According to ML-r²SCAN, Hf3Ge5 [Fdd2] has an intrinsic resistivity at 300 K of 34.5 μΩ cm.

According to ML-r²SCAN, CaTaN2 [R-3m] has an intrinsic resistivity at 300 K of 52 μΩ cm.

At the ML-r²SCAN level, trigonal Hg1 Li1 Tl8 [P3m1] shows an intrinsic resistivity at 300 K of 52 μΩ cm.

At the ML-r²SCAN level, orthorhombic Ho4 Sb3 Se1 [Cmmm] shows an intrinsic resistivity at 300 K of 22.0 μΩ cm.

At the ML-r²SCAN level, orthorhombic Co1 Mo1 P7 Ru7 Y4 [Cmcm] shows an intrinsic resistivity at 300 K of 62 μΩ cm.

According to ML-r²SCAN, orthorhombic As1 Ni1 Ti1 [Pnma] has an intrinsic resistivity at 300 K of 95 μΩ cm.

At the ML-r²SCAN level, Sr2CCu [R-3m] shows an intrinsic resistivity at 300 K of 16.6 μΩ cm.

According to ML-r²SCAN, rhombohedral Cu16 Ga5 Mg3 Zr2 [R3] has an intrinsic resistivity at 300 K of 30.2 μΩ cm.